At the ML-DFT-r2SCAN level, tetragonal Ir₅FeTi₄ (P4/mmm, tetragonal) shows a Drude plasma energy ħΩ_p of 4.32 eV. At the ML-DFT-r2SCAN level, tetragonal Pt₇SnZnAl₇Sr₄ (P4mm, tetragonal) shows a Drude plasma energy ħΩ_p of 4.46 eV. According to ML-DFT-r2SCAN, tetragonal Au₆Al₄Mg₉Ba₂ (I4/mmm, tetragonal) has a Drude plasma energy ħΩ_p of 3.97 eV. According to ML-DFT-r2SCAN, tetragonal Ti₃Cu₅B₃Ir (P4̄m2, tetragonal) has a Drude plasma energy ħΩ_p of 3.01 eV. At the ML-DFT-r2SCAN level, tetragonal AuPd₄Ti₄ (I4/mmm, tetragonal) shows a Drude plasma energy ħΩ_p of 2.96 eV. According to ML-DFT-r2SCAN, tetragonal IrAl₄Sc₅ (P4/mmm, tetragonal) has a Drude plasma energy ħΩ_p of 3.17 eV. According to ML-DFT-r2SCAN, trigonal Zn₃Ge₃N₄ (P3̄m1, trigonal) has a Drude plasma energy ħΩ_p of 3.08 eV. At the ML-DFT-r2SCAN level, BaLa2Ag (P4/mmm) shows a Drude plasma energy ħΩ_p of 2.95 eV. According to ML-DFT-r2SCAN, Ba3Rh5 (Cmmm) has a Drude plasma energy ħΩ_p of 2.96 eV. According to ML-DFT-r2SCAN, Sr12P6O (R-3) has a Drude plasma energy ħΩ_p of 1.00 eV. According to ML-DFT-r2SCAN, tetragonal Ru₄Zr₅Mo (P4/mmm, tetragonal) has a Drude plasma energy ħΩ_p of 4.50 eV. According to ML-DFT-r2SCAN, tetragonal Cu₂Y₅Si (I4/mcm, tetragonal) has a Drude plasma energy ħΩ_p of 2.04 eV. At the ML-DFT-r2SCAN level, orthorhombic GaCa₂Ba (Cmcm, orthorhombic) shows a Drude plasma energy ħΩ_p of 1.66 eV. According to ML-DFT-r2SCAN, hexagonal Cr₇Ca₁₆LiGe₂₄ (P6₃mc, hexagonal) has a Drude plasma energy ħΩ_p of 1.28 eV. At the ML-DFT-r2SCAN level, orthorhombic Co₅TaTi₆ (Immm, orthorhombic) shows a Drude plasma energy ħΩ_p of 3.22 eV. According to ML-DFT-r2SCAN, Pd4Sn3In (Cmmm) has a Drude plasma energy ħΩ_p of 6.22 eV. At the ML-DFT-r2SCAN level, Pd2IrGa (P4/mmm) shows a Drude plasma energy ħΩ_p of 5.45 eV. At the ML-DFT-r2SCAN level, tetragonal ZnCu₂Pt (P4/mmm, tetragonal) shows a Drude plasma energy ħΩ_p of 6.20 eV. According to ML-DFT-r2SCAN, orthorhombic Ga₂Mg₉La₃ (Immm, orthorhombic) has a Drude plasma energy ħΩ_p of 2.67 eV. According to ML-DFT-r2SCAN, Hf4GeC3 (P63/mmc) has a Drude plasma energy ħΩ_p of 4.50 eV. At the ML-DFT-r2SCAN level, triclinic Rh₃MoMg₂ (P1, triclinic) shows a Drude plasma energy ħΩ_p of 3.75 eV. At the ML-DFT-r2SCAN level, cubic BiAu₄Sb₃ (Pm3̄m, cubic) shows a Drude plasma energy ħΩ_p of 9.27 eV. According to ML-r²SCAN, from the Fermi surface, trigonal ordered AgAs₁.₅Sb₀.₅ (P3̄m1, trigonal) has a mean plasma frequency of 5.64 eV. At the ML-DFT-r2SCAN level, orthorhombic MnErSi (Pnma, orthorhombic) shows a Drude plasma energy ħΩ_p of 1.80 eV.